{"formula": "MgF2", "sg": "Pbcn", "case": "interstitial H, in the growth that favours it most", "xc": "ML-r2SCAN with HSE06 band edges", "remark": "further charges may be stable", "E_form at the VBM (q = +1) [eV]": -3.3}
{"formula": "orthorhombic Cu₂MgO₃", "sg": "Fmmm", "case": "absolute temperature 300 K", "xc": "ML-r²SCAN", "median phonon group velocity (heat-carrying modes) [km/s]": 3.6}